Learned estimates of DFT results for possibly hypothetical materials:

Sc3TaP6W2 [P2/m, No. 10]
functional: ML-r2SCAN
intrinsic resistivity at 300 K: 48 μΩ·cm